Surrogate-model predictions

cubic YZn (100)/monoclinic TaAs2 (20-1) stack by ML-predicted r2SCAN+rVV10 => work of separation 3.35 J/m²
kesterite-type Cu2ZnSnS4 (001)/tetragonal BaWO4 (001) stack by ML-predicted r2SCAN+rVV10 => work of separation 0.81 J/m²
hexagonal Zr5Al3C (10-11)/hexagonal SrAgP (10-10) stack by ML-predicted r2SCAN+rVV10 (remark: this method failed a lab check: work of separation) => work of separation 1.9 J/m²
tetragonal Sn (100)/orthorhombic TiSi (110) stack by ML-predicted r2SCAN+rVV10 => work of separation 1.71 J/m²
Ce(001) on IrSi(011) (MnP structure) by ML-predicted r2SCAN+rVV10 (remark: this method has passed no lab check, and failed one on pairs that react) => work of separation 3.73 J/m²
Pm-3m RuAl(110) on Fm-3m NiSi2(111) by ML-predicted r2SCAN+rVV10 => work of separation 3.52 J/m²
P4/mmm FePt(101) on Fm-3m Li2Se(111) by ML-predicted r2SCAN+rVV10 (remark: this method failed a lab check: work of separation) => work of separation 0.79 J/m²
F-43m InP(100) on R-3m NaInSe2(10-14) by ML-predicted r2SCAN+rVV10 => work of separation 0.77 J/m²